Within ML-HSE06 with spin–orbit coupling, the Al₀.₅Ga₀.₅As₀.₂₅Sb₀.₇₅–Al₀.₁₂₅Ga₀.₈₇₅Sb heterointerface, coherently strained to (001)-oriented GaSb (remark: this method failed a lab check) is found to have a barrier height for electrons going from Al₀.₅Ga₀.₅As₀.₂₅Sb₀.₇₅ to Al₀.₁₂₅Ga₀.₈₇₅Sb of -0.13 eV. In0.6875Ga0.3125Sb/In0.5Al0.5Sb on InAs(001) was studied in ML-HSE06 with spin–orbit coupling (remark: this method failed a lab check), where its barrier height for electrons going from In₀.₆₈₇₅Ga₀.₃₁₂₅Sb to In₀.₅Al₀.₅Sb equals 0.54 eV. Within ML-HSE06 with spin–orbit coupling, Al0.6875Ga0.3125As/In0.125Al0.1875Ga0.6875As0.8125P0.1875 on GaAs(001) (remark: this method failed a lab check) is found to have a barrier height for electrons going from Al₀.₆₈₇₅Ga₀.₃₁₂₅As to In₀.₁₂₅Al₀.₁₈₇₅Ga₀.₆₈₇₅As₀.₈₁₂₅P₀.₁₈₇₅ of -0.13 eV. Within ML-HSE06 with spin–orbit coupling, the Si₀.₂₁₈₇₅Ge₀.₇₈₁₂₅–Si₀.₁₈₇₅Sn₀.₈₁₂₅ heterointerface, coherently strained to (110)-oriented Ge (remark: this method failed a lab check) is found to have a barrier height for electrons going from Si₀.₂₁₈₇₅Ge₀.₇₈₁₂₅ to Si₀.₁₈₇₅Sn₀.₈₁₂₅ of -0.27 eV. Within ML-HSE06 with spin–orbit coupling, the In₀.₄₃₇₅Ga₀.₅₆₂₅As–In₀.₃₁₂₅Ga₀.₆₈₇₅Sb heterointerface, coherently strained to (001)-oriented GaSb (remark: this method failed a lab check) is found to have a barrier height for electrons going from In₀.₄₃₇₅Ga₀.₅₆₂₅As to In₀.₃₁₂₅Ga₀.₆₈₇₅Sb of 0.71 eV. Within ML-HSE06 with spin–orbit coupling, Hg0.5Cd0.5S/CdS0.4375Se0.1875Te0.375 on MgS0.75Te0.25(001) (remark: this method failed a lab check) is found to have a barrier height for electrons going from Hg₀.₅Cd₀.₅S to CdS₀.₄₃₇₅Se₀.₁₈₇₅Te₀.₃₇₅ of 0.67 eV. the Si–Si₀.₂₁₈₇₅Ge₀.₇₈₁₂₅ heterointerface, coherently strained to (110)-oriented Si was studied in ML-HSE06 with spin–orbit coupling (remark: this method failed a lab check), where its barrier height for electrons going from Si to Si₀.₂₁₈₇₅Ge₀.₇₈₁₂₅ equals 0.13 eV. the In₀.₀₆₂₅Al₀.₉₃₇₅As₀.₅₆₂₅Sb₀.₄₃₇₅–In₀.₆₂₅Al₀.₃₇₅As₀.₇₅P₀.₂₅ heterointerface, coherently strained to (001)-oriented InP was studied in ML-HSE06 with spin–orbit coupling (remark: this method failed a lab check), where its barrier height for electrons going from In₀.₀₆₂₅Al₀.₉₃₇₅As₀.₅₆₂₅Sb₀.₄₃₇₅ to In₀.₆₂₅Al₀.₃₇₅As₀.₇₅P₀.₂₅ equals -0.45 eV. the Ge–In₀.₃₇₅Al₀.₅Ga₀.₁₂₅P heterointerface, coherently strained to (110)-oriented ZnS was studied in ML-HSE06 with spin–orbit coupling (remark: this method failed a lab check), where its barrier height for electrons going from Ge to In₀.₃₇₅Al₀.₅Ga₀.₁₂₅P equals -0.07 eV. the Zn₀.₂₅Cd₀.₅Mg₀.₂₅S–Si₀.₂₅Ge₀.₇₅ heterointerface, coherently strained to (110)-oriented Si₀.₈₁₂₅Ge₀.₁₈₇₅ was studied in ML-HSE06 with spin–orbit coupling (remark: this method failed a lab check), where its barrier height for electrons going from Zn₀.₂₅Cd₀.₅Mg₀.₂₅S to Si₀.₂₅Ge₀.₇₅ equals 0.16 eV. the In₀.₀₆₂₅Al₀.₀₆₂₅Ga₀.₈₇₅As–Hg₀.₅₆₂₅Mg₀.₄₃₇₅S heterointerface, coherently strained to (001)-oriented ZnSe was studied in ML-HSE06 with spin–orbit coupling (remark: this method failed a lab check), where its barrier height for electrons going from In₀.₀₆₂₅Al₀.₀₆₂₅Ga₀.₈₇₅As to Hg₀.₅₆₂₅Mg₀.₄₃₇₅S equals -0.70 eV. Within ML-HSE06 with spin–orbit coupling, the GaSb–InAs₀.₆₂₅P₀.₃₇₅ heterointerface, coherently strained to (001)-oriented GaSb (remark: this method failed a lab check) is found to have a barrier height for electrons going from GaSb to InAs₀.₆₂₅P₀.₃₇₅ of -0.71 eV. the Si₀.₅₆₂₅Ge₀.₃₁₂₅Sn₀.₁₂₅–In₀.₅Ga₀.₅P heterointerface, coherently strained to (110)-oriented GaAs was studied in ML-HSE06 with spin–orbit coupling (remark: this method failed a lab check), where its barrier height for electrons going from Si₀.₅₆₂₅Ge₀.₃₁₂₅Sn₀.₁₂₅ to In₀.₅Ga₀.₅P equals 0.37 eV. In0.5625Al0.4375As0.5Sb0.5/In0.625Ga0.375As0.5625Sb0.4375 on InP(001) was studied in ML-HSE06 with spin–orbit coupling (remark: this method failed a lab check), where its barrier height for electrons going from In₀.₅₆₂₅Al₀.₄₃₇₅As₀.₅Sb₀.₅ to In₀.₆₂₅Ga₀.₃₇₅As₀.₅₆₂₅Sb₀.₄₃₇₅ equals -0.53 eV. the In₀.₂₅Ga₀.₇₅P–AlAs₀.₅₆₂₅P₀.₄₃₇₅ heterointerface, coherently strained to (110)-oriented GaAs₀.₅P₀.₅ was studied in ML-HSE06 with spin–orbit coupling (remark: this method failed a lab check), where its barrier height for electrons going from In₀.₂₅Ga₀.₇₅P to AlAs₀.₅₆₂₅P₀.₄₃₇₅ equals -0.45 eV. the AlAs₀.₅₆₂₅P₀.₄₃₇₅–In₀.₄₃₇₅Al₀.₁₈₇₅Ga₀.₃₇₅As heterointerface, coherently strained to (001)-oriented GaAs was studied in ML-HSE06 with spin–orbit coupling (remark: this method failed a lab check), where its barrier height for electrons going from AlAs₀.₅₆₂₅P₀.₄₃₇₅ to In₀.₄₃₇₅Al₀.₁₈₇₅Ga₀.₃₇₅As equals -0.07 eV.